Neural-network predictions (not first-principles results).

Calculations on monoclinic YMg2Au8 (space group C2/m) with ML-r²SCAN yield a solar absorptance of an opaque sample of 29.9 %. With ML-r²SCAN, we obtain for cubic Y2TiCo3 (space group F-43m) a solar absorptance of an opaque sample of 43.4 %. Calculations on tetragonal YMg3Cu3 (space group P4/m) with ML-r²SCAN yield a solar absorptance of an opaque sample of 27.4 %. With ML-r2SCAN+rVV10, we obtain for trigonal Hg28Te7W3Se11S14 (space group P-3m1) a solar absorptance of an opaque sample of 68.1 %. Calculations on orthorhombic GaGeSb (space group Imma) with ML-r2SCAN+rVV10 yield a solar absorptance of an opaque sample of 54.3 %. With ML-r²SCAN, we obtain for PrCaIn (space group P4/nmm) a solar absorptance of an opaque sample of 47.6 %. With ML-r²SCAN, we obtain for Y2ZrPt3B4 (space group P-4m2) a solar absorptance of an opaque sample of 46.0 %. Calculations on Sr2Ag3AuIn4 (space group P-4m2) with ML-r²SCAN yield a solar absorptance of an opaque sample of 26.4 %. With ML-r²SCAN, we obtain for monoclinic Ta3Nb2W4 (space group C2/m) a solar absorptance of an opaque sample of 34.6 %. With ML-r²SCAN, we obtain for Zn5Si3Ge2Pt10 (space group I4/mmm) a solar absorptance of an opaque sample of 37.5 %. With ML-r²SCAN, we obtain for orthorhombic Ba2Ti8Zn5Cu3Au6 (space group Cmcm) a solar absorptance of an opaque sample of 41.8 %. With ML-r²SCAN, we obtain for YScAl2 (space group Amm2) a solar absorptance of an opaque sample of 45.8 %. With ML-r²SCAN, we obtain for CsCl-type ZrRh a solar absorptance of an opaque sample of 38.1 %. With ML-r²SCAN, we obtain for ZnAlSb (space group R-3m) a solar absorptance of an opaque sample of 34.9 %. Calculations on VScO2 (space group P63/mmc) with ML-r²SCAN yield a solar absorptance of an opaque sample of 65.8 %. Calculations on rhombohedral Zr25Al9Pt6 (space group R3m) with ML-r²SCAN yield a solar absorptance of an opaque sample of 41.7 %. Calculations on orthorhombic Dy3CTe2 (space group Immm) with ML-r²SCAN yield a solar absorptance of an opaque sample of 65.6 %. Calculations on tetragonal MgGaNi4Ir2Rh7 (space group P-4m2) with ML-r²SCAN yield a solar absorptance of an opaque sample of 27.1 %. Calculations on Sr2PdPt4Si3 (space group P-4m2) with ML-r²SCAN yield a solar absorptance of an opaque sample of 39.3 %. With ML-r²SCAN, we obtain for trigonal CaSc4Zn2 (space group P-3m1) a solar absorptance of an opaque sample of 45.8 %. With ML-r2SCAN+rVV10, we obtain for Sc3Bi2Sb (space group Immm) a solar absorptance of an opaque sample of 54.5 %. With ML-r²SCAN, we obtain for hexagonal Y2Pt4W5 (space group P-6m2) a solar absorptance of an opaque sample of 40.9 %. With ML-r²SCAN, we obtain for hexagonal BeFe2 (space group P63/mmc) a solar absorptance of an opaque sample of 37.3 %. Calculations on tetragonal Ta2NiGe (space group P4/mmm) with ML-r²SCAN yield a solar absorptance of an opaque sample of 41.9 %.